Estimated by a model fitted to DFT

| Crystal | Symmetry | System | Functional | Remark | Result |
|---|---|---|---|---|---|
| baddeleyite-type HfO$_2$ | - | lutetium-chromium pair (Lu$_\text{Hf}$–Cr$_\text{i}$) | ML-HSE06 | - | E$_{bind}$ for neutral defects (positive means attraction) 3.72 eV |
| 3C-SiC | F-43m | Mg on C's site next to Te on Si's site | ML-HSE06 | shallow levels aren't counted | (1+/0) donor level above the valence band 0.93 eV |
| GaN | - | calcium-scandium pair (Ca$_\text{Ga}$–Sc$_\text{Ga}$) | ML-HSE06 | - | E$_{bind}$ for Ca$_\text{Ga}^{1+}$ + Sc$_\text{Ga}^{0}$ -> (Ca$_\text{Ga}$-Sc$_\text{Ga}$)$^{1+}$ (positive means attraction) 0.07 eV |